# Learned estimates of DFT results (not first-principles results)

ML-DFT (r2SCAN) gives RbHf2(PO4)3 in R-3c a shear modulus of 56 GPa.
ML-r2SCAN with HSE06 band edges gives O(i) in SrGa2SiO6 in C2/c (remark: further charges may be stable) a transition level above valence band (0/-1) of 2.65 eV.
ML-DFT (r2SCAN) predicts that an Al2Pd(001) slab in C2/m has an adsorption energy of F by r2SCAN of -1.80 eV.
ML-r2SCAN+rVV10 predicts that Mg2SiHgTe5 in P-1 has a bulk modulus of 25.8 GPa.
ML-DFT (r2SCAN) predicts that a single nickel impurity atom in Yb in P6_3/mmc has a heat of solution from its element of 0.64 eV.
ML-r2SCAN+rVV10 with HSE06 band edges predicts that monolayer ZrS2 on IrTe2 (remark: this method failed a lab check) has an electron barrier of 0.30 eV.
ML-r2SCAN+rVV10 gives Si10H10Cl4N4Zn in C2/c a mean electron mass of 2.10 electron masses.
ML-DFT (r2SCAN) gives amorphous 36SrO-33ZnO-31SiO2 (mol%) (remark: a learned potential made the glass) a static dielectric constant of 10.3.
ML-r2SCAN+rVV10 gives the TiAl (101)–molybdenum disilicide-type WSi2 (001) interface (remark: this method failed a lab check) a work of separation of 3.69 J/m².
ML-r2SCAN+rVV10 predicts that I4/mmm In(101) on P-4m2 HgCdTe2(001) [zincblende (100)] (remark: this method failed a lab check) has a work of separation of 0.51 J/m².
ML-r2SCAN with HSE06 band edges gives MgLa on AlN(0001) (remark: this method failed a lab check) an electron barrier of 2.50 eV.
ML-DFT (r2SCAN) gives a La3GdCu2O8(102) slab in P4mm a surface energy of 1.03 J/m².
ML-DFT (r2SCAN) predicts that a neutral O vacancy in SrZrO3 in R3m (O-rich) has a defect formation energy of 6.84 eV.
ML-r2SCAN+rVV10 gives amorphous Sn41Zr25Mo19Mg15 oxide (remark: a learned potential made the glass) a Young's modulus of 109 GPa.
ML-r2SCAN+rVV10 gives C10H13CuN3O7 in P-1 a shear modulus of 9.1 GPa.
ML-r2SCAN+rVV10 gives the (010) surface of K2LaBiS4 in P2/m (from the bulk band edges) an ionization potential of 4.81 eV.
ML-DFT (PBEsol) predicts that a TaNiGe(101) slab in Pnma has a work function of 4.62 eV.
ML-r2SCAN+rVV10 gives amorphous 71PbO-29Nb2O5 (mol%) (remark: a learned potential made the glass) a density of 6.63 g/cm³.
ML-r2SCAN with HSE06 band edges predicts that Pm(Cd) in CdZnS2 in Pna2_1 (at the allowed chemical potentials that minimize its formation energy) (remark: further charges may be stable) has a formation energy with Fermi level in mid gap of 0.63 eV.
ML-HSE06 + spin-orbit coupling predicts that the interface of Al0.8125Ga0.1875As0.125Sb0.875 with Al0.4375In0.5625Sb on a (001) GaSb substrate (remark: this method failed a lab check) has a hole barrier from the first layer into the second of -0.39 eV.
ML-r2SCAN with HSE06's shift predicts that amorphous Si0.86Ba0.08Al0.06O1.494N0.264 (remark: a learned potential made the glass; this method failed a lab check) has an estimated Tauc gap of 5.90 eV.
ML-hybrid DFT (HSE06) predicts that N on O's site in LaCuO2 in R-3m (remark: further charges may be stable) has a transition level above valence band (0/-1) of 1.61 eV.
ML-DFT (r2SCAN) gives MgIr2In in Fm-3m a plasma frequency of 6.84 eV.
ML-HSEsol gives TaMn3Al9CoTe14 in P63/mmc (remark: without LO-TO splitting) a top optical phonon of 403 cm⁻¹.